# ML estimates for possibly hypothetical materials (not calculations)

Task: estimate the ML-r²SCAN result for tetragonal ZrRhIn5 (space group P4/mmm).
Answer: ratio of bulk modulus to shear modulus 2.52

Task: estimate the ML-r2SCAN+U result for monoclinic Ni3Ti(NbO4)4 (space group Pm).
Answer: ratio of bulk modulus to shear modulus 1.80